{"formula": "monoclinic niobium pentoxide (001)/tetragonal SrAu2O4 (100) stack", "xc": "ML-r2SCAN+rVV10", "remark": "this method failed a lab check", "work of interfacial separation [J/m²]": 1.7}
{"formula": "rhombohedral GST124 (0001)/cubic palladium (100) stack, lattice match 4", "xc": "ML-r2SCAN+rVV10", "remark": "this method failed a lab check", "work of interfacial separation [J/m²]": 2.2}
{"formula": "I41/amd YSi2(001) on Cmc21 HfGeTe4(010)", "xc": "ML-r2SCAN+rVV10", "remark": "this method failed a lab check", "work of interfacial separation [J/m²]": 0.4}
{"formula": "hexagonal indium nitride (11-20)/cubic germanium (100) stack", "xc": "ML-r2SCAN+rVV10", "remark": "this method failed a lab check", "work of interfacial separation [J/m²]": 1.9}
{"formula": "orthorhombic AlInN2 (100) [wurtzite (11-20)]/hexagonal tungsten disulfide (0001) stack", "xc": "ML-r2SCAN+rVV10", "remark": "this method failed a lab check", "work of interfacial separation [J/m²]": 0.5}
{"formula": "P-3m1 Ag2F(10-10) on Fm-3m Cu(100), fit 3", "xc": "ML-r2SCAN+rVV10", "remark": "this method failed a lab check", "work of interfacial separation [J/m²]": 2.0}
{"formula": "tetragonal Mn3Ga (112)/tetragonal iridium oxide (110) stack", "xc": "ML-r2SCAN+rVV10", "remark": "this method failed a lab check", "work of interfacial separation [J/m²]": 3.4}
{"formula": "cubic platinum (111)/orthorhombic calcium chloride (010) stack", "xc": "ML-r2SCAN+rVV10", "remark": "this method failed a lab check", "work of interfacial separation [J/m²]": 0.7}
{"formula": "orthorhombic lithium triborate (100)/orthorhombic Bi2MoO6 (110) stack", "xc": "ML-r2SCAN+rVV10", "remark": "this method failed a lab check", "work of interfacial separation [J/m²]": 0.9}
{"formula": "cubic ScPt (110)/cubic indium arsenide (110) stack", "xc": "ML-r2SCAN+rVV10", "remark": "this method failed a lab check", "work of interfacial separation [J/m²]": 1.6}
{"formula": "I-42d SiO2(110) on R-3m LiCoO2(0001)", "xc": "ML-r2SCAN+rVV10", "remark": "this method failed a lab check", "work of interfacial separation [J/m²]": 1.6}
{"formula": "hexagonal SrPd5 (10-10)/cubic zinc gallate (111) stack", "xc": "ML-r2SCAN+rVV10", "remark": "this method failed a lab check", "work of interfacial separation [J/m²]": 2.8}
{"formula": "P-3m1 ZrS2(0001) on I4/mmm TiGa3(112)", "xc": "ML-r2SCAN+rVV10", "remark": "this method failed a lab check", "work of interfacial separation [J/m²]": 0.9}
{"formula": "Fm-3m KI(100) on P4/mmm TlAlF4(001)", "xc": "ML-r2SCAN+rVV10", "remark": "this method failed a lab check", "work of interfacial separation [J/m²]": 0.2}
{"formula": "cubic magnesium scandium sulfide (100)/tetragonal Ga2AsP (100) [zincblende (110)] stack", "xc": "ML-r2SCAN+rVV10", "remark": "this method failed a lab check", "work of interfacial separation [J/m²]": 1.0}
{"formula": "Pca21 HfO2(100) on R-3m CdCl2(0001), fit 2", "xc": "ML-r2SCAN+rVV10", "remark": "this method failed a lab check", "work of interfacial separation [J/m²]": 0.3}
{"formula": "orthorhombic Cu3Al (100)/hexagonal pentatitanium trisilicide (0001) stack", "xc": "ML-r2SCAN+rVV10", "remark": "this method failed a lab check", "work of interfacial separation [J/m²]": 3.3}
{"formula": "Fm-3m LiF(100) on P63/mmc MnSb(10-10)", "xc": "ML-r2SCAN+rVV10", "remark": "this method failed a lab check", "work of interfacial separation [J/m²]": 0.2}
{"formula": "tetragonal zirconium silicon selenide (001)/cubic cesium fluoride (100) stack", "xc": "ML-r2SCAN+rVV10", "remark": "this method failed a lab check", "work of interfacial separation [J/m²]": 0.2}
{"formula": "orthorhombic dicobalt silicide (100)/rhombohedral indium monoselenide (0001) stack", "xc": "ML-r2SCAN+rVV10", "remark": "this method failed a lab check", "work of interfacial separation [J/m²]": 1.5}
{"formula": "cubic tantalum (100)/cubic calcium oxide (100) stack, lattice match 2", "xc": "ML-r2SCAN+rVV10", "remark": "this method failed a lab check", "work of interfacial separation [J/m²]": 1.2}
{"formula": "Fm-3m YP(100) on P63/mmc PdTe(10-10)", "xc": "ML-r2SCAN+rVV10", "remark": "this method failed a lab check", "work of interfacial separation [J/m²]": 0.8}
{"formula": "rhombohedral bismuth (0001)/hexagonal molybdenum diselenide (0001) stack, lattice match 2", "xc": "ML-r2SCAN+rVV10", "remark": "this method failed a lab check", "work of interfacial separation [J/m²]": 0.3}
{"formula": "cubic potassium tantalate (110)/cubic copper (110) stack, lattice match 3", "xc": "ML-r2SCAN+rVV10", "remark": "this method failed a lab check", "work of interfacial separation [J/m²]": 1.2}